# Values estimated by a neural network for possibly hypothetical materials (not calculations)

ZnS–AlP0.75As0.25 heterointerface on a (001) GaSb substrate by ML-HSE06 + spin-orbit coupling (remark: this method failed a lab check) → VBM of ZnS relative to AlAs0.25P0.75 -0.56 eV
fcc aluminum, single barium impurity atom by ML-r2SCAN → solution enthalpy referenced to the pure solute element 3.25 eV
Al5B5S6Sb6 (space group P3221), temperature: 300 by ML-r2SCAN → isotopically pure average lattice thermal conductivity at 300 K (r2SCAN, BTE) 14.1 W/m-K
Nb4O12SrZn (space group C2/c), at a temperature of 300 K by ML-r2SCAN → lattice contribution to thermal conductivity in the isotopically pure limit 1.97 W/m-K
strontium orthosilicate (space group I-42d) by ML-r2SCAN (remark: without LO-TO splitting) → highest Γ-point phonon frequency 923 cm-1
Nb3Sb on AlAs(001) by ML-r2SCAN → γ_int 1.04 J/m^2
melt-quenched amorphous Hf0.46La0.24Zr0.22Y0.08O1.84 by ML-r2SCAN (remark: a learned potential made the glass) → low-frequency dielectric constant 21.7
Na0.5K0.5TaO3–Ag0.5K0.5SbO3 heterointerface on a (001) SrTiO3 substrate by an ML model of a dielectric-dependent hybrid + spin-orbit coupling (remark: this method failed a lab check) → CBM of K0.5Ag0.5SbO3 relative to K0.5Na0.5TaO3 -2.25 eV
cubic Au(110) deposited on cubic CaS(100) by ML-r2SCAN+rVV10 with HSE06 band edges (remark: this method failed a lab check) → n-type SBH 1.31 eV
Y8AuSb5 (space group I-4) by ML-r2SCAN+rVV10 → plasma frequency 1.44 eV
CuPt4Se8 (space group F-43m) by ML-r2SCAN → bulk modulus B 68 GPa
BaCoO2 (space group P21/m) by ML-r2SCAN+U+rVV10 → rigidity modulus 28.9 GPa
CsSe5 (space group Pmc21) by ML-r2SCAN+rVV10 → m_h 2.09 m0
Au3CuTe2 (space group R-3m), (02-21) surface plane, from the bulk band edges by ML-r2SCAN → ionization potential 5.29 eV
As2LiO7Y (space group C2) by ML-HSE06 → predicted energy band gap 5.94 eV
film of tetragonal CuInSe2(101) on monoclinic Hf2Te(100) by ML-r2SCAN+rVV10 (remark: this method failed a lab check) → separation work 1.41 J/m^2
hexagonal BeO(10-10)/trigonal HfS2(0001) by ML-r2SCAN+rVV10 with HSE06 band edges → VBM of BeO relative to HfS2 -1.42 eV
Be2C2Sc (space group P-3m1) by ML-r2SCAN → electrical resistivity at 300 K 10.7 μΩ-cm
Dy2Ir3Ge5 (space group Ibam) by ML-r2SCAN → plasma frequency 2.51 eV
Sr8Hf7WO24 (space group P-1), (010) surface by ML-r2SCAN → surface energy γ 1.35 J/m^2
TaVCu3Te4Pt3S4 (space group P1) by ML-DD-r2SCANH with spin-orbit coupling → predicted energy band gap 0.56 eV
silver thioarsenate (space group Pmn21), (010) surface plane by ML-r2SCAN+rVV10 → ionization potential 5.73 eV
melt-quenched amorphous Si0.53Na0.32B0.15O1.445 by ML-r2SCAN (remark: a learned potential made the glass) → low-frequency dielectric constant 5.19
calcium metatantalate (space group Pbcn), Ta–Ca antisite pair, charge: 0 by ML-r2SCAN → ΔE for site exchange of a nearby atom pair 2.93 eV
BiIrW (space group Imma), (101) surface plane by ML-r2SCAN+rVV10 → WF 4.11 eV
Cs2SrU3S8 (space group R3m) by ML-r2SCAN+rVV10 → predicted energy band gap 0.33 eV
CMn2Nb4 (space group Fd-3m) by ML-r2SCAN (remark: without LO-TO splitting) → highest Γ-point phonon frequency 621 cm-1
SrSnO3–K0.5Ag0.5Ta0.25Sb0.75O3 heterointerface on a (001) CaHfO3 substrate by an ML model of a dielectric-dependent hybrid + spin-orbit coupling (remark: this method failed a lab check) → CBM of K0.5Ag0.5Ta0.25Sb0.75O3 relative to SrSnO3 -1.17 eV
Ag7Cd4LiS4Se12Sn4 (space group Pbcn) by ML-r2SCAN → high-frequency dielectric constant ε_∞ (r2SCAN) 7.55
P4/mmm TiAl(110) on Pnma GeSe(100) by ML-r2SCAN+rVV10 with HSE06 band edges (remark: this method failed a lab check) → n-type SBH 0.45 eV
melt-quenched amorphous Ga25S51W24 by ML-r2SCAN+rVV10 (remark: a learned potential made the glass) → formation energy per atom (E_form) -0.54 eV per atom
AsMg2N3 (space group Cmc21), N–As antisite pair, charge: 0 by ML-r2SCAN → ΔE for site exchange of a nearby atom pair 7.45 eV